A fitted model's guesses for materials that may not exist (not calculations):

| Compound | Space group | Theory | Result |
|---|---|---|---|
| monoclinic Rb5Na5Bi2O8 | P2_1/c | ML-DFT (r2SCAN) | density 4.58 g/cm³ |
| tetragonal MgHgGe2As4 | I-4 | ML-r²SCAN+rVV10 and r²SCAN | maximum piezoelectric coupling k² for the thickness mode 0.04 % |
| Al13Sn10Pd13 | Cm | ML-DFT (r2SCAN) | C44 44.5 GPa |
| Cr3Ni12Ge | P4/mmm | ML-DFT (r2SCAN) | magnetization M 0.412 μ_B/atom |